Neural-network predictions for real and hypothetical materials.

Y14SnPb (100) surface (P4/mmm) by ML-RPBE -> RPBE adsorption energy of H -0.95 eV
Mg2MoNi20Si6 (111) surface (Fm-3m) by an ML model of the study of adsorption in HSE06 (starting from r2SCAN's structures) -> E_ads of CO (HSE06) -1.94 eV
DyFe6Sn6 (Cmcm), (041) surface by an ML model of the study of adsorption in HSE06+D4 (starting from r2SCAN+rVV10's structures) -> energy of adsorption of CO from the D4-corrected HSE06 hybrid functional -1.91 eV
ScNi6P4 (P-6m2), (10-12) surface by ML-DFT-r2SCAN -> E_ads(H) from r2SCAN -0.70 eV
LiCa2Si (Fm-3m), (100) surface by ML-DFT-r2SCAN -> E_ads(S) from r2SCAN -3.46 eV
Sc2SnO5 (110) surface (Cmcm) by an ML model of the study of adsorption in HSE06+D4 (starting from r2SCAN's structures) -> adsorption energy of fluorine from HSE06 with the D4 dispersion correction 1.23 eV
HfCo2Zn (110) surface (Fm-3m) by ML-RPBE -> RPBE adsorption energy of H -0.81 eV
Hf6Co2N (10-4) surface (P21/c) by ML-RPBE -> RPBE adsorption energy of N -2.76 eV
Fe9Si (100) surface (C2/m) by ML-DFT-r2SCAN -> adsorption energy of CO calculated with the r²SCAN functional -2.00 eV
Ni5AuGa4 (112) surface (P4/mmm) by an ML model of the study of adsorption in HSE06 (starting from r2SCAN+rVV10's structures) -> E_ads of CO (HSE06) -1.67 eV
TaW6Ir (001) surface (P4/nmm) by ML-BEEF-vdW, on RPBE's structures -> BEEF-vdW-computed energy of adsorption for OOH 2.67 eV
YZrAu6 (Pmm2), (010) surface by an ML model of the study of adsorption in HSE06 (starting from r2SCAN+rVV10's structures) -> adsorption energy E_ads of O at the HSE06 level 0.12 eV
SrCaSi (10-10) surface (P-62m) by ML-BEEF-vdW, on RPBE's structures -> E_ads(S) from BEEF-vdW -2.75 eV
NbN2 (10-11) surface (P6/mmm) by ML-RPBE -> RPBE adsorption energy of O 0.35 eV
ZrVW (Imma), (011) surface by ML-RPBE -> RPBE adsorption energy of H -0.73 eV
YTm3 (P63/mmc), (0001) surface by ML-RPBE -> RPBE adsorption energy of O -3.46 eV
Cu5Au2Zn5 (11-1) surface (C2/m) by ML-BEEF-vdW, on RPBE's structures -> E_ads(O) from BEEF-vdW 0.41 eV
HfIn7C15O7 (010) surface (Cmmm) by ML-RPBE -> RPBE adsorption energy of O 1.76 eV
C13H14N4O5 (P-1), (1-11) surface by an ML model of the study of adsorption in HSE06 (starting from r2SCAN+rVV10's structures) -> adsorption energy E_ads of H at the HSE06 level 0.04 eV
V2AlC (10-10) surface (P63/mmc) by ML-RPBE -> RPBE adsorption energy of O -1.70 eV
BaRhCu2 (R-3m), (10-17) surface by ML-RPBE -> RPBE adsorption energy of H -0.47 eV
La5Se5S2 (101) surface (C2/m) by ML-RPBE -> RPBE adsorption energy of H -0.36 eV
MnAl3Ni7 (11-20) surface (P63cm) by ML-RPBE -> OH adsorption energy (RPBE) -0.71 eV
Ca2Th2Ge3 (111) surface (I213) by an ML model of the study of adsorption in HSE06 (starting from r2SCAN's structures) -> adsorption energy E_ads of S at the HSE06 level -2.92 eV
LaMgSc2 (P63/mmc), (0001) surface by ML-DFT-r2SCAN -> adsorption energy of H2O calculated with the r²SCAN functional -0.94 eV
ScBO3 (P63cm), (10-11) surface by an ML model of the study of adsorption in HSE06 (starting from r2SCAN's structures) -> adsorption energy E_ads of F at the HSE06 level 1.22 eV
CuCoNi (001) surface (Amm2) by ML-RPBE -> OH adsorption energy (RPBE) 0.00 eV
Pt6GaSn (111) surface (Fm-3m) by ML-RPBE -> RPBE adsorption energy of O 1.24 eV
Ni5CuZn2 (201) surface (Pbam) by an ML model of the study of adsorption in HSE06 (starting from r2SCAN's structures) -> adsorption energy E_ads of H at the HSE06 level -0.82 eV
KCuZnTe2 (001) surface (I-4m2) by ML-RPBE -> OOH adsorption energy (RPBE) 3.72 eV
YFeIn4 (Cmcm), (010) surface by ML-RPBE -> RPBE adsorption energy of N -0.14 eV
Zr4NbSn3 (411) surface (I4/mcm) by ML-DFT-r2SCAN -> E_ads(S) from r2SCAN -3.74 eV